ScZr<sub>5</sub>Dy<sub>4</sub> (P4/mmm); ML-r2SCAN; plasma frequency 3.09 eV
CaLa<sub>2</sub>YNi (P4/mmm); ML-r2SCAN; plasma frequency 2.79 eV
AgFe<sub>5</sub>Ga<sub>2</sub> (P4/mmm); ML-r2SCAN; plasma frequency 5.45 eV
LaCe<sub>7</sub>B<sub>32</sub> (P-6); ML-r2SCAN; plasma frequency 1.71 eV
CaAuSi<sub>2</sub> (Cmcm); ML-r2SCAN; plasma frequency 4.48 eV
Ti12Be4SiAu12C9 (P1); ML-r2SCAN; plasma frequency 2.78 eV
PdSn<sub>2</sub>Ge<sub>4</sub> (P-31m); ML-r2SCAN; plasma frequency 4.59 eV
Nb<sub>2</sub>Co<sub>3</sub>Ir<sub>3</sub> (P6<sub>3</sub>/mmc); ML-r2SCAN; plasma frequency 2.98 eV
TiYFeAu (P4mm); ML-r2SCAN; plasma frequency 4.14 eV
La<sub>3</sub>Ca<sub>7</sub>Al<sub>4</sub> (C2/m); ML-r2SCAN; plasma frequency 1.41 eV
Lu<sub>15</sub>NbO<sub>4</sub>F<sub>16</sub> (P4<sub>2</sub>mc); ML-r2SCAN; plasma frequency 1.56 eV
Cu8Ni3Te2S10 (P63mc); ML-r2SCAN, from the Fermi surface; mean plasma frequency 1.90 eV
Ca<sub>2</sub>Pt<sub>6</sub>B (Fm-3m); ML-r2SCAN; plasma frequency 4.18 eV
Sc<sub>3</sub>NiPdAuZn<sub>3</sub> (P-6); ML-r2SCAN; plasma frequency 3.92 eV
ReN2H (Pm); ML-r2SCAN+rVV10; plasma frequency 2.14 eV
ScTe<sub>2</sub>Se (Cmcm); ML-r2SCAN, from the Fermi surface; mean plasma frequency 6.70 eV
YSn<sub>2</sub> (R-3m); ML-r2SCAN; plasma frequency 3.72 eV
Ca<sub>2</sub>Pt<sub>4</sub>AlSn<sub>3</sub> (P-4m2); ML-r2SCAN; plasma frequency 4.67 eV
HfLaNb<sub>2</sub>Ge<sub>2</sub> (P4mm); ML-r2SCAN; plasma frequency 3.46 eV
CaCu<sub>4</sub>Ga (P-6m2); ML-r2SCAN; plasma frequency 6.25 eV
CoCu (Cm); ML-r2SCAN; plasma frequency 6.46 eV
LaY<sub>2</sub>Co<sub>9</sub> (I-4m2); ML-r2SCAN; plasma frequency 2.49 eV
HoNi4Al8 (I4/mmm); ML-r2SCAN; plasma frequency 4.17 eV
Pd3PtCu3 (R-3); ML-r2SCAN; plasma frequency 3.72 eV
VZn (Pm-3m); ML-r2SCAN; plasma frequency 3.70 eV
SrZn<sub>2</sub>Al<sub>2</sub>Ge<sub>2</sub> (P-3m1); ML-r2SCAN; plasma energy in r2SCAN 3.27 eV
BaAuF (Cmcm); ML-r2SCAN+rVV10; plasma frequency 0.80 eV
Ag<sub>3</sub>Al<sub>5</sub> (C2/m); ML-r2SCAN; plasma frequency 7.35 eV
Ba<sub>2</sub>Ru<sub>3</sub>Ge (R-3m); ML-r2SCAN; plasma frequency 3.67 eV
Nb4Cr3Pt (P4/mmm); ML-r2SCAN; plasma frequency 4.18 eV
SmIr<sub>4</sub>Ga<sub>3</sub> (P4/mmm); ML-r2SCAN; plasma frequency 4.45 eV
CuCo<sub>4</sub>Al<sub>5</sub> (P4/mmm); ML-r2SCAN; plasma frequency 3.86 eV